Estimates from a network trained on simulations for known or invented materials:

- nickel bismuth oxide NiBi2O4 (Pnma), (100)-oriented surface: ML-r2SCAN IP 4.54 eV
- calcium beryllium oxide CaBe3O4 (Pmn21), F on the O site: ML-HSE06 (remark: further charges may be stable) (+1/0) donor level above the valence band 5.90 eV